Surrogate-model predictions

Task: estimate the estimated r2SCAN result for vacancy-mediated In diffusion on the C sublattice in 4H-SiC (space group No. 186) (+1 charge state).
Answer: migration barrier 6.66 eV

Q: What does ML-r2SCAN give for vacancy-mediated Mg diffusion on the Zr sublattice in tetragonal ZrO2 (space group No. 137) (-6 charge state)?
A: The migration barrier is 2.61 eV.